Estimates, from a fitted model

Columns: ML-estimated bandgap [electron volts]; ML-estimated thermal conductivity [W/m·K]; ML-estimated formation enthalpy [eV/at.]; ML-estimated bulk modulus K [GPa]
K0.72Rb0.08Fe1.6Se2 is 0.61 1.77 -0.73 21.4
HgH0.1Br1.9 is 3.02 0.374 -0.54 14.4
K3La3Lu4S12 is 2.82 1.49 -2.22 46.7
BaPrAgS3 is 2.45 0.99 -1.87 53
CsHoZn4Hg3Te9 is 1.12 0.446 -0.62 31.4
Ba2CrSbTe5 is 0.36 0.58 -0.99 32.1
Pb0.46Sn0.54Te is 0.07 1.90 -0.33 40.4
Te0.94S0.06 is 0.44 1.26 -0.01 19.9
Gd2FePO6 is 2.38 2.36 -3.05 146
Ho0.9Dy0.1I3 is 3.42 0.66 -1.58 14.9
KSc3S3O8 is 4.40 2.86 -2.57 69
P-3m1 Rb2Cr2Sb2O7 is 2.30 1.54 -1.96 47.4
EuMnAgO4 is 1.83 2.00 -2.12 132
CsAsCuO4 is 2.59 2.16 -1.54 35.0
Cs2SrMo4S3O19 is 3.09 1.44 -1.96 27.4
Ba2Bi2Co2La4O13 is 1.86 1.32 -2.66 102
B2Mo(SrO2)6 is 3.31 1.56 -2.97 77
BaIn2Si0.92Ge0.08S6 is 3.09 0.74 -1.18 39.0
Ba3Si5 is 0.95 2.60 -0.50 33.6
Y3Sb5O12 is 3.30 2.56 -2.43 61
GaClS is 3.87 2.33 -1.16 20.6
AgInI3.99Cl0.01O12 is 3.16 0.98 -0.50 36.7
Cs3InSb2 is 1.00 0.60 -0.54 13.6
Si16H20CuN3.8Cl0.2O6 is 1.97 3.98 -0.57 21.1